ML estimates for possibly hypothetical materials (not first-principles results):

With ML-HSE06 + spin-orbit coupling, we obtain for the InxGa1−xN (x = 0.125)/Mg0.25Cd0.25Zn0.5O interface, pseudomorphic on In0.125Al0.875N(10−10) (remark: this method failed a lab check) an Ev(In0.125Ga0.875N) - Ev(Mg0.25Cd0.25Zn0.5O) of 0.22 eV. With ML-r²SCAN, we obtain for the (001) surface of Y2O(O2)2 [C2/m] a VBM depth below vacuum of 6.27 eV. With an ML model of the study of adsorption in HSE06+D4 (starting from r²SCAN+rVV10's structures), we obtain for a (0001)-oriented surface of Cu4O3 [R-3m] a ΔE_H* (HSE06+D4) of -0.70 eV. With ML-r²SCAN, we obtain for GdTa3(PO4)6 [R3] a hole eff. mass of 13.5 m0. With ML-r²SCAN, we obtain for Ta5Ti9Nb5V3Ir2 [Pm] an estimated energy band gap of 0.00 eV. With ML-r²SCAN+rVV10, we obtain for bilayer GaSnTe (remark: this method failed a lab check) a W_sep of 0.243 J/m^2. With ML-r²SCAN, we obtain for Vac_Rh⁰ in Y8RhPt5 [I-4] (Rh-rich) a formation energy of 2.23 eV. Calculations on a dilute In solute in Pt [Fm-3m] with ML-r²SCAN yield an enthalpy of solution from the pure element of -1.69 eV.